Estimates, from a fitted model

Table. ML-estimated energy gap [electron volts].
MgNiO2 = 4.09
Ge5H2InO14Rb3 = 4.43
MgCuAs2O7 (C2) = 3.22
CrBi2Br2O11 = 2.68
CdSnAs0.25P1.75 = 1.03
Si0.2907Ge0.6783Ga0.026Mo0.005O2 = 5.37
Ca2ZnAs2 = 1.49
NaSbS0.01Te1.99 (Fm-3m) = 0.50
Y0.1Dy0.9Al3S6 = 2.87
O7H7Cl5Ru = 2.23
LiRu3(BiO3)4 = 0.57
Ti(TeO3)2 (P2_1/c) = 3.31
Ba(SmSe2)2 (Cccm) = 2.18
SrCdCrVO6 = 2.04
La0.9Dy0.1VO4 = 3.43
SnCl4 = 4.64
TiCl1.6Br0.4 = 2.15
BGaMgO4 (R-3m) = 5.82
KCuGeSe3 = 1.52
Li2MnSnSe4 (Pc) = 1.90
H2Se2O7 = 4.76
CsNb0.17Ta0.83O3 = 3.73
InAsO4 = 4.04
KSr2LaCl2O3 = 5.27
Sb1.8P0.2Se3 = 1.22
Bi1.5Sb0.5S1.7Se1.3 = 0.99
Sr3Ga2O5Fe2As2 = 0.70
MgSnAs2 = 1.11
Ba2Zn0.2B2S4.16Se1.04 = 3.17
Ag2GeTeS2 = 1.28
CsZr0.28W1.72O6 = 3.45
SnGe2Se6 = 2.04